# Approximate values from a learned model for possibly hypothetical materials (not calculations)

## Sr2Ir7 (R-3m)
ML-r²SCAN results
bulk modulus B: 196 GPa

## Ru3NiSe6P2 (#148)
ML-r²SCAN results
bulk modulus B: 134 GPa

## Ga2PdMg2 (#12)
ML-r²SCAN results
bulk modulus B: 71 GPa

## AuPd3Sc2Ge4 (#115)
ML-r²SCAN results
bulk modulus B: 122 GPa

## WHo3O7 (#20)
ML-r²SCAN results
bulk modulus B: 160 GPa

## Y3FeNi8 (R-3m)
ML-r²SCAN results
bulk modulus B: 139 GPa

## HfCaAsP (#160)
ML-r²SCAN results
bulk modulus B: 84 GPa

## Ti4CaO8 (#2)
ML-r²SCAN+U results
bulk modulus B: 77 GPa

## Zr8AlSi11Te14 (P-4)
ML-r²SCAN+rVV10 results
bulk modulus B: 42 GPa

## AlAu4Cu5 (#83)
ML-r²SCAN results
bulk modulus B: 157 GPa

## Mg3MnB8F32 (#12)
ML-r²SCAN+rVV10 results
bulk modulus B: 24 GPa

## Mg6K2OHf (#225)
ML-r²SCAN results
bulk modulus B: 33 GPa

## Mg6CrAu (I4/mmm)
ML-r²SCAN results
bulk modulus B: 50 GPa

## In4MgBa5 (#123)
ML-r²SCAN results
bulk modulus B: 22 GPa

## Co4ZnIn4 (P-1)
ML-r²SCAN results
bulk modulus B: 93 GPa

## ScZr3Ga8 (R3m)
ML-r²SCAN results
bulk modulus B: 115 GPa

## Na10Br2Cl2O3 (#139)
ML-r²SCAN results
bulk modulus B: 33 GPa

## Ga2IrRhSr (#119)
ML-r²SCAN results
bulk modulus B: 83 GPa

## La2Fe4Zn3Al (P42/mmc)
ML-r²SCAN results
bulk modulus B: 78 GPa

## La6SbAs2Ru9 (#6)
ML-r²SCAN results
bulk modulus B: 108 GPa

## PdZnF5 (#15)
ML-r²SCAN results
bulk modulus B: 52 GPa

## ZnTa2Eu (#62)
ML-r²SCAN results
bulk modulus B: 86 GPa

## CsNb4P (#124)
ML-r²SCAN results
bulk modulus B: 58 GPa

## La6As2Bi3S (#12)
ML-r²SCAN+rVV10 results
bulk modulus B: 63 GPa

## Ho3MgAl8Cr6Ga2 (P-4m2)
ML-r²SCAN results
bulk modulus B: 82 GPa

## W3Pt3Co7Ti12 (#147)
ML-r²SCAN results
bulk modulus B: 183 GPa

## Mg2NbSe6 (Immm)
ML-r²SCAN+rVV10 results
bulk modulus B: 47 GPa

## CsSb4F13 (#87)
ML-r²SCAN+rVV10 results
bulk modulus B: 24 GPa

## KMnAs5HO13 (P-1)
ML-r²SCAN+U results
bulk modulus B: 29 GPa

## CdLu2Se4 (#227)
ML-r²SCAN results
bulk modulus B: 62 GPa

## cadmium hydroxide fluoride (#76)
ML-r²SCAN+rVV10 results
bulk modulus B: 69 GPa

## Ti4Sc18GeN17 (#63)
ML-r²SCAN results
bulk modulus B: 185 GPa